SnP3 on AlGaN2(10-10) by ML-r2SCAN with HSE06 band edges (remark: this method failed a lab check) → n-type Schottky barrier height 1.46 eV
NiAs2 on Si(001), with segregated Sb by ML-r2SCAN with HSE06 band edges (remark: this method failed a lab check) → n-type Schottky barrier height 0.41 eV
ScPd2Ga/BAs(001) contact by ML-r2SCAN with HSE06 band edges (remark: this method failed a lab check) → n-type Schottky barrier height 1.19 eV
PdGa/4H-SiC(0001) contact by ML-r2SCAN with HSE06 band edges (remark: this method failed a lab check) → n-type Schottky barrier height 1.60 eV
Ti5Sn3/CdZnTe2(001) contact by ML-r2SCAN with HSE06 band edges (remark: this method failed a lab check) → n-type Schottky barrier height 0.66 eV
GdSi on diamond(111) by ML-r2SCAN with HSE06 band edges (remark: this method failed a lab check; 4f levels left out) → n-type Schottky barrier height 4.01 eV
ScPd2Ga/AlGaN2(0001) contact by ML-r2SCAN with HSE06 band edges (remark: this method failed a lab check) → n-type Schottky barrier height 1.84 eV
MoAl5/GaSb(110) contact by ML-r2SCAN with HSE06 band edges (remark: this method failed a lab check) → n-type Schottky barrier height 0.32 eV
Ca2In/AlN(0001) contact by ML-r2SCAN with HSE06 band edges (remark: this method failed a lab check) → n-type Schottky barrier height 2.40 eV
HfNi2Si2 on ZnTe(001) by ML-r2SCAN with HSE06 band edges (remark: this method failed a lab check) → n-type Schottky barrier height 1.40 eV
ScSe/O-terminated diamond(001) contact by ML-r2SCAN with HSE06 band edges (remark: this method failed a lab check) → n-type Schottky barrier height 3.41 eV
Hf2Au on CdTe(001) by ML-r2SCAN with HSE06 band edges (remark: this method failed a lab check) → n-type Schottky barrier height 0.32 eV